Estimates, from a fitted model

Columns: ML-estimated volume per atom [Å³]; ML-estimated formation enthalpy [eV/atom]
Li₀.₀₇₂K₀.₅₂₈Sr₀.₄Nb₀.₈₄Ti₀.₁₆S₃ 23.7 -1.42
Cu₃H₁₂Mg₂Rb₂ 12.77 -0.12
Al₄BaTe₇ (Pc, No. 7) 32.6 -0.89
ClErTe 31.3 -1.96
Ba2AsBiPb2S 33.4 -0.92
Bi₂O₆S 13.52 -1.46
K₆Li₂₄MnNa₂O₃₆W₆ 11.27 -2.27
Ba21Mn8Sb7C12 (Fm-3m) 29.6 -0.51